Machine-learning estimates, not calculations

α-CaF2, substitutional Al on the Ca site adjacent to the Si_Ca substitutional defect by ML-estimated HSE06 (remark: shallow levels aren't counted) -> -1/-2 thermodynamic level (from VBM) 8.86 eV
4H-SiC in P63mc, Re replacing a Si atom beside Cl at a C site by ML-HSE06 (remark: shallow levels aren't counted) -> +2/+1 charge-state transition energy above the VBM 1.53 eV
cubic Y2O3, substitutional Si on the Y site adjacent to one Fe atom in place of a host Y atom by ML-HSE06 (remark: shallow levels aren't counted) -> ε(0/-2) above the valence band maximum 4.79 eV
cubic BN, nearest-neighbor pair of a B vacancy and K on the B site by estimated HSE06 (remark: shallow levels aren't counted) -> thermodynamic charge transition level (-4/-5) from the valence band 4.8 eV
β-Ga2O3, C_Ga substitutional defect and C occupying one Ga site side by side by ML-predicted HSE06 (remark: shallow levels aren't counted) -> transition level above valence band (0/-1) 3.84 eV
monoclinic ZrO2, 1NN complex of a single P atom replacing O with Ca at a site normally held by Zr by ML-estimated HSE06 (remark: shallow levels aren't counted) -> -1/-3 charge-state transition energy above the VBM 3.14 eV
zinc-blende GaAs, C_Ga substitution beside substitutional B on the Ga sublattice by surrogate HSE06 (remark: shallow levels aren't counted) -> E(+1/0) − E_VBM 1.21 eV
monoclinic HfO2 in P21/c, interstitial copper paired with a copper atom at an interstitial site by ML-estimated HSE06 (remark: shallow levels aren't counted) -> transition level above valence band (0/-2) 5.13 eV
wurtzite GaN, one N atom in an interstitial position in the first coordination shell of the C_N substitutional defect by ML-estimated HSE06 (remark: shallow levels aren't counted) -> thermodynamic +3/+2 level above the valence band 0.4 eV
rutile SnO2 in P42/mnm, first-neighbour pair formed by Te substituting for O and Be at a site normally held by Sn by estimated HSE06 (remark: shallow levels aren't counted) -> ε(0/-1) referenced to the valence band edge 2.38 eV
rhombohedral LaAlO3, La interstitial beside a Nb atom occupying a La site by surrogate HSE06 (remark: shallow levels aren't counted) -> 0/-1 level, VBM-referenced 5.13 eV
2H-AlN, first-neighbour pair formed by N occupying one Al site and Hf occupying one Al site by ML-estimated HSE06 (remark: shallow levels aren't counted) -> +2/+1 thermodynamic level (from VBM) 1.49 eV
rutile GeO2, Si_O-Fe_i pair by ML-estimated HSE06 (remark: shallow levels aren't counted) -> transition level above valence band (+6/+4) 0.84 eV
silicon, Ag on Si's site next to interstitial O by ML-estimated HSE06 (remark: shallow levels aren't counted) -> transition level above valence band (0/-1) 0.79 eV
Si2N2O in Cmc21, interstitial H atom immediately neighbouring Ga substituting for N by ML-estimated HSE06 (remark: shallow levels aren't counted) -> (+1/0) level measured from the valence band maximum 2.65 eV
alpha-quartz SiO2 in P3221, N substituting for O paired with Se replacing an O atom by ML-estimated HSE06 (remark: shallow levels aren't counted) -> thermodynamic +3/+2 level above the valence band 0.11 eV
hafnon, HfSiO4, Ga_Si substitutional defect adjacent to substitutional In on the Hf site by surrogate HSE06 (remark: shallow levels aren't counted) -> -1/-2 level relative to the VBM 1.33 eV
wurtzite ZnO, single Se atom replacing O immediately neighbouring the Ag-on-Zn substitution by surrogate HSE06 (remark: shallow levels aren't counted) -> +3/+1 ionization level above the VBM 0.33 eV
ZnTe in F-43m, substitutional Si on the Te sublattice beside a Ga atom occupying a Zn site by ML-HSE06 (remark: shallow levels aren't counted) -> +1/-1 level, VBM-referenced 0.31 eV
SiGe, ordered as zinc blende (the real alloy is random), nearest-neighbour configuration of Sn occupying one Ge site and substitutional F on the Si site by surrogate HSE06 (remark: shallow levels aren't counted) -> location of ε(0/-1) above the valence band edge 0.72 eV
cubic Sc2O3, Co_i interstitial beside Nb substituting for Sc by estimated HSE06 (remark: shallow levels aren't counted) -> transition level above valence band (0/-1) 5.11 eV
Ge-I, P at a site normally held by Ge and the Li interstitial on neighbouring sites by estimated HSE06 (remark: shallow levels aren't counted) -> transition level above valence band (+2/0) 0.55 eV
InGaZnO4 in P2/m, complex of an As_O substitution and germanium replacing a gallium atom, an ordered alloy by ML-predicted HSE06 (remark: shallow levels aren't counted) -> energy of the +1/0 transition above the valence band top 1.64 eV
HfZrO4 in Pc, substitutional manganese on the hafnium sublattice beside arsenic replacing an oxygen atom, an ordered alloy by ML-HSE06 (remark: shallow levels aren't counted) -> +2/+1 ionization level above the VBM 2.49 eV
bixbyite In2O3 in Ia-3, complex of Mo substituting for In and a P_O substitution by ML-predicted HSE06 (remark: shallow levels aren't counted) -> +2/+1 thermodynamic level (from VBM) 2.18 eV
hexagonal La2O3, Mg_La substitutional defect in the first coordination shell of interstitial Cl by surrogate HSE06 (remark: shallow levels aren't counted) -> transition level above valence band (0/-1) 2.7 eV
2H-MoS2, N_S-V_S complex by surrogate HSE06 (remark: shallow levels aren't counted) -> (-1/-2) level measured from the valence band maximum 1.03 eV
β-Si3N4, single Be interstitial in the first coordination shell of Cr at an interstitial site by estimated HSE06 (remark: shallow levels aren't counted) -> location of ε(+1/0) above the valence band edge 3.38 eV
α-Al2O3, Sn_Al-Te_O complex by ML-HSE06 (remark: shallow levels aren't counted) -> transition level above valence band (+4/+3) 0.23 eV
zinc-blende ZnS in F-43m, Ga on the Zn site next to a F_i interstitial by ML-predicted HSE06 (remark: shallow levels aren't counted) -> transition level above valence band (+1/0) 0.01 eV
B1 MgO, Te on O's site next to Zn on Mg's site by ML-predicted HSE06 (remark: shallow levels aren't counted) -> +3/+2 level relative to the VBM 0.61 eV
litharge-type SnO, complex of Li on the Sn site and an extra, interstitial N atom by ML-HSE06 (remark: shallow levels aren't counted) -> transition level for +1/0 relative to the VBM 0.02 eV